# Estimates from a network trained on simulations for known or invented materials (not calculations)

According to ML-r2SCAN, IrLa2AgN6 (R3, rhombohedral) has a real dielectric function ε1(633 nm) of 4.